Machine-learning estimates for materials that may not exist

At the ML-r2SCAN meta-GGA level, Rb3Mn3CdAs5 [P-4] shows a vibrational free energy at 50 K of 22 meV/atom. At the ML-r2SCAN meta-GGA level, ScTi6N8 [Fm-3m] shows a vibrational free energy at 50 K of 75 meV/atom. At the ML-r2SCAN meta-GGA level, CuIn3As2Se2 [P-4m2, No. 115] shows a vibrational free energy at 50 K of 25 meV/atom. At the ML-r2SCAN meta-GGA level, WPt8 [I4/mmm, No. 139] shows a vibrational free energy at 50 K of 22 meV/atom. At the ML-r2SCAN meta-GGA level, ThRu4P12 [Imm2, No. 44] shows a vibrational free energy at 50 K of 55 meV/atom. According to ML-r2SCAN meta-GGA, HoAgS2 [P3m1] has a vibrational free energy at 50 K of 28 meV/atom. According to ML-r²SCAN+rVV10, La2MgCdTe5 [P3, No. 143] has a vibrational free energy at 50 K of 18 meV/atom. At the ML-r²SCAN+U level, Mg2NiNb2O8 [C2/c, No. 15] shows a vibrational free energy at 50 K of 72 meV/atom. At the ML-r2SCAN meta-GGA level, VMnFe2 [P4/mmm, No. 123] shows a vibrational free energy at 50 K of 40 meV/atom. According to ML-r2SCAN meta-GGA, Sr3VSb3 [Cmcm, No. 63] has a vibrational free energy at 50 K of 20 meV/atom. According to ML-r2SCAN meta-GGA, Y6Rh2O [Fm-3m, No. 225] has a vibrational free energy at 50 K of 25 meV/atom. According to ML-r2SCAN meta-GGA, Tl2VTe3O12 [R-3m] has a vibrational free energy at 50 K of 65 meV/atom.